Every entry in this file is a machine-learned estimate of what the listed functional would return, not a calculated or measured result. Some random noise has been added.

Modelling substitutional Se on the Si site at the plane of contact between amorphous Sc2O3 and Si3Ge(001) (remark: an idealized interface; a learned potential made the glass) with estimated r2SCAN, one finds that the segregation energy is -1.5 eV.
For the Au interstitial at the W/Si(110) interface (remark: an idealized interface), we find the estimated r2SCAN segregation energy (negative when the best interface site is more stable than a site inside the semiconductor) to be about -2.8 eV.
The interface segregation energy for interstitial Pt at the Fe3Si/Si(111) interface (remark: an idealized interface), according to estimated r2SCAN, is -2.5 eV.
If you need the energy of segregation (dopant at the optimal interface site minus dopant in the semiconductor) for Ge substituting for Si at the buried interface of Hf2Ni-covered Si(001) (remark: an idealized interface), estimated r2SCAN gives -0.17 eV.
Density functional theory with estimated r2SCAN puts the segregation energy (dopant energy at the best interface site minus that inside the semiconductor) for an extra Na atom between lattice sites at the plane of contact between YGa6 and Si(001) (remark: an idealized interface) at -1.6 eV.
Estimated r2SCAN | the Nb interstitial at the Si(001) face beneath a layer of amorphous Sc0.6La0.4O1.5 (remark: an idealized interface; a learned potential made the glass) | bulk-to-interface transfer energy (dopant energy at the best interface site minus that in the semiconductor) | 0.4 eV
The estimated r2SCAN data give the segregation energy per dopant atom for the Ti interstitial where amorphous Zr0.7La0.3O1.85 meets Si(001) (remark: an idealized interface; a learned potential made the glass) as -1.5 eV.
Q: What is the estimated r2SCAN segregation energy (minimum dopant energy over interface sites minus its energy within the semiconductor) for interstitial Nb placed at the Ni2Ge (Co2Si type)-on-Si(110) interface (remark: an idealized interface)? A: -2.0 eV.
Question: For Ge on the Si sublattice placed at the YGa2-on-Si(001) interface (remark: an idealized interface), what is the segregation energy (final minus initial energy as the dopant leaves the semiconductor interior for the best interface site) in estimated r2SCAN? Answer: about -0.5 eV.
The segregation energy (energy change on moving the dopant from inside the semiconductor to its most stable interface site) that estimated r2SCAN assigns to the B_i defect at the interface that SiGe(001) forms with amorphous Ti0.8Si0.2O2 (remark: an idealized interface; a learned potential made the glass) is about -4.1 eV.
The entry for amorphous La2O3 on Si(001) with the Al interstitial at the interface (remark: an idealized interface; a learned potential made the glass) records the estimated r2SCAN dopant segregation energy as -2.88 eV.
In the estimated r2SCAN description of the Mo interstitial at the boundary between Si(001) and a film of ScRu (relaxed from COD 1523180) (remark: an idealized interface), the solute segregation energy (energy with the dopant at its preferred interface site less that with it in the semiconductor) is -1.8 eV.
The dopant segregation energy (best interface site relative to the semiconductor interior, negative if the interface is preferred) obtained with estimated r2SCAN for Mn at an interstitial site at the interface that Si(001) forms with amorphous Mg0.8Al0.2O1.1 (remark: an idealized interface; a learned potential made the glass) is about 0.6 eV.
[estimated r2SCAN] The bulk-to-interface transfer energy (dopant energy at the best interface site minus that in the semiconductor) for an interstitial Ag atom at the Ge(110) face beneath a layer of HfGe (remark: an idealized interface) is about -1.69 eV.
In estimated r2SCAN, the minimum segregation energy (interface minus semiconductor interior, at the most favourable site) associated with an extra vanadium atom between lattice sites at the Ge(001) face beneath a layer of alpha-FeSi2 (remark: an idealized interface) is -4.31 eV.
Going by estimated r2SCAN, the interfacial segregation energy (energy at the preferred interface site, taking the semiconductor interior as zero) for an interface between amorphous Lu2O3 and Ge(001) containing the O interstitial (remark: an idealized interface; a learned potential made the glass) should be -1.17 eV.
In estimated r2SCAN, the interface segregation energy associated with interstitial Mo at the YPd3/Si(001) interface (remark: an idealized interface) is -2.1 eV.
Estimated r2SCAN puts the segregation energy (negative when the best interface site is more stable than a site inside the semiconductor) for one Al atom in place of a host Si atom placed at the V3Ge-on-Si(111) interface (remark: an idealized interface) at -1.71 eV.
